Rough figures, taken from calculations and perturbed at random.

For gallium substituted for silicon at site 1 (next to 2 Ge and 2 Si) in atomic plane 2 of wide sample 7 of an amorphous Ti0.50(Si,Ge)0.50 contact on Si0.5Ge0.5, the Φ_Bn shift expected from approximate r2SCAN (Ansatz, on VASP's structure) is 0.12 eV.
With approximate r2SCAN (VASP, relaxed, k points: 3, spin orbit: False), the Φ_Bn shift for wide sample 7 of an amorphous Ti0.50Si0.50 contact on Si with Sb at interstitial site 2 of the film (neighbours: 3 Ti, 6 Si) is about 0.11 eV.
Note on As_Si at the a-Ti0.50Si0.50/Si contact (plane 4, site 1, 4 Si neighbours, sample 14): Φ_Bn shift with approximate r2SCAN (VASP, unrelaxed, k points: 4) is -0.36 eV.
At the approximate HSE06 + spin-orbit coupling level, the Φ_Bn shift for In for Si in plane 2 (site 4, with 2 Co and 3 Si as neighbours) at a contact of amorphous Co0.50Si0.50 on Si, sample 1 is -0.06 eV.
